Within ML-r²SCAN+rVV10, C$_{12}$H$_{12}$Ti$_2$O$_{16}$Yb$_2$ in P$\bar{1}$ is found to have a hole DOS effective mass of 9.6 m_0.
Within ML-r²SCAN+rVV10, AsTeS2 in P1 is found to have a hole DOS effective mass of 1.80 m_0.
Ca$_3$MgGeN$_4$ in Pnna was studied in ML-DFT (r2SCAN), where its hole DOS effective mass equals 2.59 m_0.
NaGd(CO$_3$)$_2$ in C2/c was studied in ML-DFT (r2SCAN), where its hole DOS effective mass equals 4.3 m_0.
CoOs(NH3)6(SCN)6 in P-1 was studied in ML-r²SCAN+rVV10, where its hole DOS effective mass equals 7.5 m_0.
Ga2S3 in Cc was studied in ML-DFT (r2SCAN), where its hole DOS effective mass equals 2.46 m_0.
Within ML-DFT (r2SCAN), GaRbSi3O8 in P-1 is found to have a hole DOS effective mass of 11.2 m_0.
RbHICl in Cm was studied in ML-r²SCAN+rVV10, where its hole DOS effective mass equals 3.40 m_0.
Within ML-r²SCAN+rVV10, TaAg$_2$P$_4$IO$_{16}$ in F222 is found to have a hole DOS effective mass of 8.8 m_0.
UNb$_6$Zn$_3$FeBr$_{26}$ in C2/m was studied in ML-r²SCAN+U+rVV10, where its hole DOS effective mass equals 5.4 m_0.
Within ML-r²SCAN+rVV10, Tl$_2$MnNp$_2$Se$_6$ in C2/m is found to have a hole DOS effective mass of 2.18 m_0.
Within ML-r²SCAN+U+rVV10, MnF4 in Pnma is found to have a hole DOS effective mass of 15.1 m_0.
Within ML-r²SCAN+rVV10, C3H7O8Tm in P-1 is found to have a hole DOS effective mass of 10.7 m_0.
Within ML-DFT (r2SCAN), V$_2$UO$_8$ in C2/m is found to have a hole DOS effective mass of 4.9 m_0.
Within ML-DFT (r2SCAN), NaLi2SiNi2PS8 in P-1 is found to have a hole DOS effective mass of 6.3 m_0.
Within ML-r²SCAN+U, Sr$_2$YCo$_2$GaO$_7$ in Ima2 is found to have a hole DOS effective mass of 3.58 m_0.
C$_{13}$H$_{11}$Cl$_2$NO$_2$Tc in P$\bar{1}$ was studied in ML-r²SCAN+rVV10, where its hole DOS effective mass equals 15.2 m_0.
Within ML-r²SCAN+rVV10, UK2Br6 in P-31c is found to have a hole DOS effective mass of 11.5 m_0.
Within ML-r²SCAN+rVV10, RbNaCrS$_4$ in P2$_1$/m is found to have a hole DOS effective mass of 2.94 m_0.
Within ML-DFT (r2SCAN), SrZnOSe in Pbca is found to have a hole DOS effective mass of 1.64 m_0.
BaBr$_2$·H$_2$O in Pnma was studied in ML-DFT (r2SCAN), where its hole DOS effective mass equals 3.30 m_0.
Within ML-r²SCAN+rVV10, CsKPdPtS$_4$ in P$\bar{1}$ is found to have a hole DOS effective mass of 4.9 m_0.
Within ML-r²SCAN+rVV10, SrCdBi$_{10}$O$_{17}$ in R3m is found to have a hole DOS effective mass of 6.2 m_0.
Within ML-DFT (r2SCAN), La$_2$YO$_4$Br in P4/mmm is found to have a hole DOS effective mass of 3.63 m_0.
Within ML-r²SCAN+rVV10, BaAg$_2$SeS in I4cm is found to have a hole DOS effective mass of 1.92 m_0.
Within ML-DFT (r2SCAN), Zn2ZrGeN4 in P-6 is found to have a hole DOS effective mass of 2.14 m_0.
O6H8CuBrN2 in P21/c was studied in ML-r²SCAN+rVV10, where its hole DOS effective mass equals 13.4 m_0.
Fr2TlYCl6 in Fm-3m was studied in ML-DFT (r2SCAN), where its hole DOS effective mass equals 2.07 m_0.
Within ML-DFT (r2SCAN), Na2MgSi2O6 in Fdd2 is found to have a hole DOS effective mass of 10.3 m_0.
Within ML-r²SCAN+U, NaY$_2$TiO$_5$Cl in P4/nmm is found to have a hole DOS effective mass of 4.2 m_0.
CuCaF$_5$ in P2$_1$/c was studied in ML-DFT (r2SCAN), where its hole DOS effective mass equals 17.4 m_0.
Within ML-r²SCAN+rVV10, Fr$_3$Rb$_2$H$_5$ in C2/m is found to have a hole DOS effective mass of 1.49 m_0.